Surrogate-model predictions

## alpha-quartz SiO2 (P3221), Re-on-Si substitution as a nearest neighbour of Na occupying one Si site
ML-HSE06 results
binding energy evaluated at the valence band's top: -0.38 eV